Surrogate-model predictions

* α-quartz SiO2, nearest-neighbour pair of one F atom in place of a host O atom and one Sc atom in place of a host Si atom: surrogate HSE06 (remark: shallow levels aren't counted) charge transition level (0/-2) below the conduction band minimum 1.22 eV